orthorhombic Ba3Pd2Sn3 in Cmcm, orthorhombic, neutral Sn vacancy (V_Sn), tin chemical potential at its upper limit | ML-GGA-PBEsol | defect formation energy 1.60 eV